Estimated by a model fitted to DFT

Within ML-predicted HSE06, Mg at the Y position neighboring a native O interstitial (Mg_Y–O_i) in cubic yttrium oxide (space group No. 206) is found to have an Eb for Mg_Y′ + O_i′′ -> (Mg_Y-O_i)′′′ (positive = bound) of -0.43 eV.
F at the O position neighboring Na at the Zr position (F_O–Na_Zr) in monoclinic zirconia (space group No. 14) was studied in ML-HSE06, where its Eb for neutral pair from neutral constituents (positive = bound) equals 5.76 eV.
Interstitial C neighboring interstitial Cu (C_i–Cu_i) in hafnium silicate (space group No. 141) was studied in surrogate HSE06, where its Eb for C_i′′ + Cu_i^{×} -> (C_i-Cu_i)′′ (positive = bound) equals 2.09 eV.
Within ML-predicted HSE06, Ge at the Ga position neighboring Ti at the Ga position (Ge_Ga–Ti_Ga) in cubic gallium phosphide is found to have an Eb for neutral pair from neutral constituents (positive = bound) of 0.73 eV.